{"compound": "Y7Pd3", "space_group": "P6_3mc", "method": "ML-r²SCAN", "imaginary part of the dielectric constant due to interband transitions at 1.25 eV": 27.0}
{"compound": "Sc3InGa2", "space_group": "P4/mmm", "method": "ML-r²SCAN", "imaginary part of the dielectric constant due to interband transitions at 1.25 eV": 25.0}
{"compound": "CaAu11Rh", "space_group": "C2/m", "method": "ML-r²SCAN", "imaginary part of the dielectric constant due to interband transitions at 1.25 eV": 31.8}
{"compound": "SrYNi2In4", "space_group": "Amm2", "method": "ML-r²SCAN", "imaginary part of the dielectric constant due to interband transitions at 1.25 eV": 22.6}
{"compound": "Ba2Y3GaSb11", "space_group": "Ibam", "method": "ML-r2SCAN+rVV10", "imaginary part of the dielectric constant due to interband transitions at 1.25 eV": 22.5}
{"compound": "YCrPt6", "space_group": "P4/mmm", "method": "ML-r²SCAN", "imaginary part of the dielectric constant due to interband transitions at 1.25 eV": 34.4}
{"compound": "Nb2RhPt", "space_group": "P4/mmm", "method": "ML-r²SCAN", "imaginary part of the dielectric constant due to interband transitions at 1.25 eV": 25.9}
{"compound": "Ta12In4CuNi2Pd3", "space_group": "Cmcm", "method": "ML-r²SCAN", "imaginary part of the dielectric constant due to interband transitions at 1.25 eV": 34.8}
{"compound": "Zn2Pd3Au3", "space_group": "Pmmm", "method": "ML-r²SCAN", "imaginary part of the dielectric constant due to interband transitions at 1.25 eV": 33.6}
{"compound": "Zn15Ni", "space_group": "P-6m2", "method": "ML-r²SCAN", "imaginary part of the dielectric constant due to interband transitions at 1.25 eV": 21.4}
{"compound": "Hf2ZrPo6Bi3Te3", "space_group": "C2/m", "method": "ML-r2SCAN+rVV10", "imaginary part of the dielectric constant due to interband transitions at 1.25 eV": 15.4}
{"compound": "Ca2Au2Ge", "space_group": "C2/c", "method": "ML-r²SCAN", "imaginary part of the dielectric constant due to interband transitions at 1.25 eV": 31.4}
{"compound": "Cu3MgCo4O12", "space_group": "Im-3", "method": "ML-r2SCAN+U", "imaginary part of the dielectric constant due to interband transitions at 1.25 eV": 2.24}
{"compound": "LaMg12Co5Ir2", "space_group": "Cc", "method": "ML-r²SCAN", "imaginary part of the dielectric constant due to interband transitions at 1.25 eV": 31.9}
{"compound": "Zn12In3Sn", "space_group": "P4/mmm", "method": "ML-r²SCAN", "imaginary part of the dielectric constant due to interband transitions at 1.25 eV": 25.1}
{"compound": "Ba3AgS2", "space_group": "Cmcm", "method": "ML-r2SCAN+rVV10", "imaginary part of the dielectric constant due to interband transitions at 1.25 eV": 4.05}